Calculated results with some random noise added

4H-silicon carbide, nitrogen–oxygen defect pair (N_C–O_C) by approximate HSE06 hybrid DFT → binding energy (positive if they attract) (between neutral defects) 0.08 eV